Q: What does ML-HSE06 give for the (001) Sb2SiS5 surface [#2] (from the bulk band edges)?
A: The ionization potential is 6.22 eV.

Task: estimate the ML-HSE06 result for the (001) surface of InOF [Fddd] (from the bulk band edges).
Answer: ionization potential 9.33 eV